Estimated by a model fitted to DFT

crystal	symmetry	case	method	result
HfO2	Pca21	Al on Hf's site next to interstitial Mn	ML-estimated HSE06	binding energy (positive means attraction) for neutral defects 3.69 eV
α-Al2O3	R-3c	Lu on Al's site next to Y on Al's site	ML-predicted HSE06	binding energy (positive means attraction) for Fermi energy at mid-gap 0.07 eV
wurtzite GaN	#186	pair made of lanthanum substituting for gallium and boron substituting for gallium	ML-predicted HSE06	binding energy (positive means attraction) for B$_\text{Ga}^{0}$ + La$_\text{Ga}^{0}$ ⇌ (B$_\text{Ga}$–La$_\text{Ga}$)$^{0}$ 0.57 eV
4H-SiC	P63mc	Si on C's site next to interstitial Cr	ML-HSE06	binding energy (positive means attraction) for Si$_\text{C}^{0}$ + Cr$_\text{i}^{0}$ ⇌ (Si$_\text{C}$–Cr$_\text{i}$)$^{0}$ 0.6 eV
wurtzite AlN	-	pair made of scandium substituting for aluminum and beryllium substituting for aluminum	ML-HSE06	binding energy (positive means attraction) for Be$_\text{Al}^{0}$ + Sc$_\text{Al}^{0}$ ⇌ (Be$_\text{Al}$–Sc$_\text{Al}$)$^{0}$ 0.12 eV
diamond cubic Si	#227	pair made of a substitutional phosphorus dopant and a substitutional gallium dopant	surrogate HSE06	binding energy (positive means attraction) for neutral defects 1.93 eV